{"formula": "monoclinic Bi₂P₄O₁₃", "sg": "C2/c", "case": "fluorine atom occupying an oxygen lattice site", "xc": "ML-DD-RSH-CAM", "remark": "further charges may be stable", "(0/+) CTL above the VBM [eV]": 5.7}